Surrogate-model predictions

Q: What does estimated r²SCAN+rVV10 give for Ca(111) on ZrO2(−111) (baddeleyite structure) (remark: this method failed a lab check: a work of adhesion's change between two substrates)?
A: The work of separation is 1.31 J m⁻².

Q: What does estimated r²SCAN+rVV10 give for Pm-3m BaZrO3(110) on P42/nmc HfO2(100)?
A: The work of separation is 1.57 J m⁻².

Q: What does estimated r²SCAN+rVV10 give for Zr(0001) on YB-ended YB2(11−21) (aluminium diboride structure) (remark: this method has passed no lab check, and failed one on pairs that react)?
A: The work of separation is 3.47 J m⁻².

Q: What does estimated r²SCAN+rVV10 give for the MnAs(10-11)/LaZn(110) interface?
A: The work of separation is 2.22 J m⁻².